ML estimates for known or invented materials (not simulated directly)

ML-r2SCAN+rVV10 predicts that 1L GaTe/Pb(100) has a work of adhesion W_adh for rigid separation of 0.3 J/m^2.